# Predictions of a model fitted to DFT for possibly hypothetical materials (not simulated directly)

When AgZnIrF₆ [P3̄1c] is calculated with ML-DFT-r2SCAN, the effective mass of holes is 8 m₀.
We ran ML-r²SCAN+rVV10 on the (110) face of Tl₃TaS₄ [Fdd2] and found that its IP is 5.5 eV.